Values estimated by a neural network for materials that may not exist (not simulated directly):

Mo(110) on HfGeO4(001) (scheelite structure) by ML-r²SCAN+rVV10 with HSE06 band edges => Schottky barrier to the conduction band 1.95 eV
interface between calcium(111) and calcium molybdate (112) by ML-r²SCAN+rVV10 with HSE06 band edges => Schottky barrier to the conduction band 0.42 eV
interface between palladium(111) and zinc fluoride (100) by ML-r²SCAN+rVV10 with HSE06 band edges => Schottky barrier to the conduction band 1.93 eV
Sb(0001) on Ta2O5(110) (B-type pentoxide structure) by ML-r²SCAN+rVV10 with HSE06 band edges => Schottky barrier to the conduction band 2.42 eV